| Compound | Space group | System | Method | Remark | Result |
|---|---|---|---|---|---|
| ZrPbSb | P4/nmm | (112) surface | ML-r2SCAN | - | Cl adsorption energy (r2SCAN) -2.2 eV |
| amorphous Ta44Se24Al22Sr10 oxide | - | - | ML-r2SCAN | a learned potential made the glass | estimated band gap Eg including band-tail states 3.5 eV |
| CuPd3Zn(010) surface | Cmcm | - | ML-r2SCAN | - | WF 4.8 eV |
| BGaO3 | Pna21 | - | ML-r2SCAN | - | ε∞ 3.3 |
| C5Hf2SbTa4 | Pmc21 | - | ML-r2SCAN | - | formation energy per atom -0.7 eV atom⁻¹ |
| amorphous La0.8Si0.2O1.6 on monolayer WS2 | - | - | ML-r²SCAN with hybrid band edges | a learned potential made the glass; this method failed a lab check | CBO (La0.8Si0.2O1.6 relative to WS2) 3.5 eV |
| amorphous 38.1Ga2O3-44.6SiO2-11.5SnO2-5.8Al2O3 (mol%) | - | - | ML-r²SCAN+rVV10 | a learned potential made the glass | E 93 GPa |
| Ga5Ge5Sn4Zn4 | Cm | - | ML-r2SCAN | - | G-modulus 28 GPa |